Source of all values: a machine-learned model estimating the named method's output, not calculations or measurements. Some random noise has been added.

Within estimated HSE06, the interstitial trapping energy (energy before capture minus energy after, neutral charge states throughout) for Cl at an interstitial site attached to a vacant site bordered by one Zn in substitutional positions in germanium comes to 3.5 eV.
We consider the Co interstitial and substitutional Br on neighbouring sites in silicon, for which the estimated HSE06 association energy (energy released on pairing, with all species neutral) is 1.4 eV.
The estimated HSE06 data give the defect-pair binding energy (all species neutral, positive for attraction) for a defect pair in SiGe, ordered as zinc blende (the real alloy is random) with a single Si vacancy next to Mg at a site normally held by Ge as 2.6 eV.
According to estimated HSE06, the pair binding energy (energy of the isolated neutral defects minus that of the neutral pair) for a complex of the Co-on-Ge substitution and P at a site normally held by Ge at nearest-neighbour separation in SiGe (F-43m) equals 1.3 eV.
The predicted overall binding energy for a single BBeV defect in Ge (remark: all defects neutral), using estimated HSE06, is 0.9 eV.
Within the estimated HSE06 approximation, the binding energy for the Hf interstitial paired with the Hf_i defect at nearest-neighbour distance in silicon (remark: all defects neutral) takes the value about 1.4 eV.
According to estimated HSE06, the neutral complex binding energy for the N-on-Si substitution directly beside an interstitial Fe atom in SiGe (F-43m) equals 2.4 eV.
Estimated pair binding strength (energy by which the neutral pair lies below its separate neutral constituents) for SiGe, ordered as zinc blende (the real alloy is random) with the Sr-on-Ge substitution sitting right next to interstitial W (estimated HSE06): 1.95 eV.
